Crystal, Symmetry, Case, Theory, Remark, Result
BaBi6V4O20, P-1, "Cl_O, in the growth that favours it most", ML-r2SCAN with HSE06 band edges, further charges may be stable, formation energy with Fermi level in mid gap 1.13 eV
Hf3PbO8, I-42m, "V_Hf, in the growth that favours it most", ML-r2SCAN with HSE06 band edges, further charges may be stable, formation energy with Fermi level in mid gap 3.74 eV
Ba6Y2In4O15, P2/c, Sn_In, "an ML model of the study of a defect (r2SCAN, against HSE06's band edges, with one trapped carrier's self-interaction removed)", further charges may be stable, "defect's formation energy in mid-gap, under the growth that favours it -0.27 eV"
ZnCdTe2, P-4m2, "N_Te, in the growth that favours it most", ML-r2SCAN+rVV10 with HSE06 band edges, further charges may be stable, formation energy with Fermi level in mid gap 2.19 eV